Output of a DFT surrogate (not calculations).

Within ML-r2SCAN meta-GGA, AlSr2Zn2 [Immm, no. 71] is found to have an interband ε2 (1.5 eV) of 24.1. Within ML-r2SCAN meta-GGA, BiCTiZr [P63mc, no. 186] is found to have an interband ε2 (1.5 eV) of 21.8. Pd15Ta4Zr [P4/mmm, no. 123] was studied in ML-r2SCAN meta-GGA, where its interband ε2 (1.5 eV) equals 25.9. Within ML-r2SCAN+rVV10, AgSe2Te [Pmn21, no. 31] is found to have an interband ε2 (1.5 eV) of 7.7.